Estimates for ideal, clean interfaces

cubic Ba₃SnO(110) on rhombohedral Bi₂GeTe₄(0001) was studied in estimated r2SCAN+rVV10 (remark: this method failed a lab check: work of separation), where its ideal work of separation (W_sep) equals 0.81 J/m².